glassy Ca0.46Al0.31Hf0.23Ox by ML-r2SCAN+rVV10 (remark: a learned potential made the glass) => E_form -3.39 eV per atom
amorphous Mo72Ni17Nb11 by ML-r2SCAN (remark: a learned potential made the glass) => E_form 0.24 eV per atom
non-crystalline Ga0.53Ge0.31In0.16 by ML-r2SCAN+rVV10 (remark: a learned potential made the glass) => E_form 0.15 eV per atom
glassy H0.35Si0.3C0.23O0.12 (2.384 g/cm3) by ML-r2SCAN+rVV10 (remark: a learned potential made the glass) => E_form -0.49 eV per atom
non-crystalline Fe0.83Ta0.1B0.07 by ML-r2SCAN (remark: a learned potential made the glass) => E_form 0.11 eV per atom
glassy SiTiOx (Si:Ti = 60:40) by ML-r2SCAN+rVV10 (remark: a learned potential made the glass) => E_form -3.06 eV per atom
amorphous Sb93Pb7 oxynitride with 15% N by ML-r2SCAN+rVV10 (remark: a learned potential made the glass) => E_form -1.35 eV per atom
glassy Ni0.93H0.07 (2.482 g/cm3) by ML-r2SCAN+rVV10 (remark: a learned potential made the glass) => E_form 0.26 eV per atom